Crystal; Symmetry; Functional; Modulus of rigidity (G) [GPa]
chromium diantimonide; C2/m; ML-r2SCAN meta-GGA; 33